| crystal | method | remark | result |
|---|---|---|---|
| IrTe2–ML WSi2N4 interface | ML-r2SCAN+rVV10 with HSE06 band edges | this method failed a lab check | electron Schottky barrier 1.99 eV |
| amorphous Si0.9Ge0.1O2 deposited on InP | ML-r2SCAN with hybrid band edges | a learned potential made the glass; this method failed a lab check | ΔEc (Si0.9Ge0.1O2 relative to InP) 3.98 eV |